Estimated by a model fitted to DFT

When tin migration by the vacancy mechanism in SiC in F-43m (3C, on C's site, paired with a vacancy of C, charge -2) is calculated with surrogate r2SCAN, the diffusion barrier is 5.62 eV.

We ran ML-estimated HSE06 on the F_O-Li_Al complex in α-Al2O3 (remark: shallow levels aren't counted) and found that its thermodynamic charge transition level (0/-1) from the valence band is 1.14 eV.

When a Ta_Hf substitution paired with an extra, interstitial Li atom in monoclinic HfO2 is calculated with ML-predicted HSE06 (remark: shallow levels aren't counted), the depth of the +1/0 level below the CBM is 0.91 eV.

We ran surrogate HSE06 on one Cr atom in an interstitial position directly beside Be occupying one Ga site in wurtzite GaN and found that its binding energy for Be_Ga(-1) + Cr_i(+2) → Be_Ga–Cr_i(+1) is 2.16 eV.